Estimated by a model fitted to DFT

Q: What does estimated HSE06 give for Cu at an interstitial site adjacent to one N atom in an interstitial position in germanium?
A: The binding energy (Fermi level at mid-gap) is 0.87 eV.

Task: estimate the ML-estimated hybrid DFT (HSE06) result for Hf on In's site next to interstitial vanadium (V, which isn't a vacancy) in zinc-blende InP [F-43m].
Answer: binding energy (positive if they attract) (Hf_In(+1) + vanadium_i(+1) → Hf_In–vanadium_i(+2)) -0.13 eV